crystal  space group  theory  result
orthorhombic K₄CrSbO₆  Pnn2, No. 34  ML-r2SCAN+U  valence-band hole effective mass 23.2 mₑ
orthorhombic Rb₂PbI₄  Cmmm, No. 65  ML-r2SCAN+rVV10  valence-band hole effective mass 2.65 mₑ
trigonal NaSrYCl₆  P-31c, No. 163  ML-r2SCAN+rVV10  valence-band hole effective mass 4.3 mₑ
triclinic RbLi₈Mn₂Nb₅W₂O₂₇  P1, No. 1  ML-r²SCAN  valence-band hole effective mass 6.6 mₑ
triclinic Mn₅Al₃In₂Sb₂P₃O₂₅  P-1, No. 2  ML-r2SCAN+U  valence-band hole effective mass 15.8 mₑ
monoclinic KGd₂TePO₉  C2/c, No. 15  ML-r²SCAN  valence-band hole effective mass 7.6 mₑ
monoclinic Ag₂ZrTe₃  C2/m, No. 12  ML-r2SCAN+rVV10  valence-band hole effective mass 0.41 mₑ
trigonal RbAlTiO₄  P31c, No. 159  ML-r²SCAN  valence-band hole effective mass 3.3 mₑ
FrF5  P1  ML-r²SCAN  valence-band hole effective mass 10.1 mₑ
CaI2  Pbca  ML-r2SCAN+rVV10  valence-band hole effective mass 2.16 mₑ
monoclinic C₂H₂CdClAs₃  C2/c, No. 15  ML-r2SCAN+rVV10  valence-band hole effective mass 1.12 mₑ
C7H8N2S  P21/c  ML-r2SCAN+rVV10  valence-band hole effective mass 6.4 mₑ
triclinic CuPdI₄Cl₂  P1, No. 1  ML-r2SCAN+rVV10  valence-band hole effective mass 1.61 mₑ
ScZn3As3  Pc  ML-r²SCAN  valence-band hole effective mass 0.40 mₑ
tetragonal Sr₂HfVO₆  I4/mmm, No. 139  ML-r2SCAN+U  valence-band hole effective mass 4.8 mₑ
tetragonal Rb₄Mg₃H₁₀  I4/mmm, No. 139  ML-r²SCAN  valence-band hole effective mass 1.46 mₑ
trigonal Cs₂LaNpS₄  P-3m1, No. 164  ML-r2SCAN+rVV10  valence-band hole effective mass 2.03 mₑ
rhombohedral CsYbO₂  R-3m, No. 166  ML-r²SCAN  valence-band hole effective mass 2.50 mₑ
orthorhombic Tl₄Ga₂FeCo₂F₁₇  Imma, No. 74  ML-r2SCAN+U  valence-band hole effective mass 19.8 mₑ
triclinic Nb₂CdBr₃F₃  P-1, No. 2  ML-r2SCAN+rVV10  valence-band hole effective mass 4.6 mₑ
BiNb2SbO8  P21  ML-r²SCAN  valence-band hole effective mass 3.4 mₑ
Na2CuSi3GeO10  I4/mmm  ML-r²SCAN  valence-band hole effective mass 14.8 mₑ
orthorhombic K₂CdGeSe₂S₂  Fmm2, No. 42  ML-HSE06 with spin-orbit coupling where it matters, averaged at 300 K, over all directions  HSE06 mean hole effective mass mh* 1.07 mₑ
hexagonal Cs₃W₂Cl₉  P6₃/mmc, No. 194  ML-r2SCAN+U+rVV10  valence-band hole effective mass 6.0 mₑ
monoclinic CaVO₂(AsO₄)  P2₁/c, No. 14  ML-r²SCAN  valence-band hole effective mass 6.4 mₑ
C8HN4O2Rb  P21/c  ML-r2SCAN+rVV10  valence-band hole effective mass 5.2 mₑ
monoclinic TeSeO  P2₁/m, No. 11  ML-r2SCAN+rVV10  valence-band hole effective mass 0.84 mₑ
triclinic H₆BrNO₂F₁₂  P-1, No. 2  ML-r2SCAN+rVV10  valence-band hole effective mass 25.1 mₑ
monoclinic SrGdMnCrO₆  P2₁, No. 4  ML-r2SCAN+U  valence-band hole effective mass 4.0 mₑ
monoclinic BaLaSb₂Te₆  P2₁/c, No. 14  ML-r2SCAN+rVV10  valence-band hole effective mass 0.56 mₑ
cubic Cs₂LiAlCl₆  Fm-3m, No. 225  ML-r²SCAN  valence-band hole effective mass 2.17 mₑ
monoclinic Sr₄Zr₂MoWO₁₂  P2₁/c, No. 14  ML-r2SCAN+U  valence-band hole effective mass 3.7 mₑ